Surrogate-model predictions

Formula; Functional; Remark; Work of separation [J/m²]
LiPd (101̄1) on a CuAu₃ (111) substrate; surrogate r2SCAN+rVV10; -; 2.64
Ca₄P₂O (101) on a PbI₂ (0001) substrate; surrogate r2SCAN+rVV10; -; 0.41
P6/mmm TiB2(10-12) on R-3m Y2C(0001); surrogate r2SCAN+rVV10; -; 2.95
I41/amd Mo2N(101) on Fm-3m PbSe(100); surrogate r2SCAN+rVV10; this method failed a lab check: work of separation; 2.57
MgI₂ (0001) on a CaMg₂Sb₂ (0001) substrate; surrogate r2SCAN+rVV10; -; 0.2
TaP (101) on a HfTe₂ (0001) substrate; surrogate r2SCAN+rVV10; -; 0.52
TaNi₃ (010) on a Co₂Al₉ (001) substrate; surrogate r2SCAN+rVV10; -; 4.73
Os (101̄0) on a Bi₂SiO₅ (110) substrate; surrogate r2SCAN+rVV10; this method failed a lab check: work of separation; 1.89
Fe₂B (101) on a TaSi₂ (0001) substrate; surrogate r2SCAN+rVV10; -; 4.39
TaC (100) on a Ba₃P₄ (100) substrate; surrogate r2SCAN+rVV10; this method failed a lab check: work of separation; 0.96
NdNbO₄ (010) on an InP (110) substrate; surrogate r2SCAN+rVV10; -; 0.5
Sb₂S₃ (100) on a KPrO₂ (101̄4) substrate; surrogate r2SCAN+rVV10; -; 0.43
Pt (111) on a Ta₂Si (112) substrate; surrogate r2SCAN+rVV10; -; 5.11
AlSb (110) on a GdGaO₃ (100) substrate; surrogate r2SCAN+rVV10; -; 0.92
WN (0001) on a V₃Sb (110) substrate; surrogate r2SCAN+rVV10; -; 7.03
Rb₂TeCl₆ (110) on a CuAlS₂ (110) substrate; surrogate r2SCAN+rVV10; -; 0.44